Approximate values from a learned model.

When Pb4YGa5 (space group Immm) is calculated with ML-r2SCAN, the sound velocity vT (shear mode) is 1.33 km s⁻¹.
When Na3TlCe2S6 (space group C2/m) is calculated with ML-r2SCAN+rVV10 shifted to the HSE06 gap, the predicted absorption threshold measured from the band-gap energy is 0.167 eV.